Machine-learning estimates, not calculations

* cubic Co2MnSn(100) grown on hexagonal Tm(0001): ML-predicted r2SCAN+rVV10 work of separation 4.29 J/m²
* tetragonal TiAl3(001) grown on cubic V3Ge(110): ML-predicted r2SCAN+rVV10 work of separation 4.26 J/m²